At the ML-r2SCAN level, orthorhombic intermetallic BaPdCu2 (Cmcm, no. 63) shows a DOS at the Fermi level of 0.39 per eV per atom. According to ML-r²SCAN+rVV10, 58.2TiO2–24.1Sc2O3–17.7Ta2O5 glass (mol%) (remark: a learned potential made the glass) has an average bond length d_avg of 2.01 Å. According to ML-r²SCAN shifted to the HSE06 gap, orthorhombic Si6Ge5N14 (Pmm2, no. 25) has a c-axis refractive index at 589 nm of 2.1. According to ML-r2SCAN, Ta3VC2In2 (P3m1) has a C_abs/V of a small sphere in water (700–1350 nm) of 5.5 μm²/μm³. According to ML-r²SCAN+U, rhombohedral BeFe2Sb2(PO4)6 (R-3, no. 148) has a vibrational free energy at 600 K of 7 meV per atom. According to ML-r²SCAN+rVV10, rhombohedral scandium bismuth telluride (ScBiTe3) (R3m, no. 160) has an electron m* (∥ c) of 1.4 m_e. According to ML-r²SCAN and PBEsol+U, Li2FeSiSe4 (I-42m) has a highest longitudinal piezoelectric constant e of 0.1 C m⁻². At the ML-r2SCAN level, InZn10Ga2 (Fmmm) shows a R at λ = 550 nm of 87 %. At the ML-r2SCAN level, monoclinic SiGe2O6 (Cc, no. 9) shows a total magnetic moment per atom of 0.00 μB/atom. According to ML-r2SCAN, FeLa3Te6 (P-31c) has an E(lowest non-FM order) − E(FM) of -14 meV per magnetic atom. At the ML-r2SCAN level, hexagonal technetium cobalt arsenide (Tc2CoAs2) (P6/mmm, no. 191) shows a DOS at the Fermi level of 0.59 per eV per atom. At the ML-r²SCAN+rVV10 level, orthorhombic AlCrO4F (Pnna, no. 52) shows a total magnetic moment per atom of 0.00 μB/atom.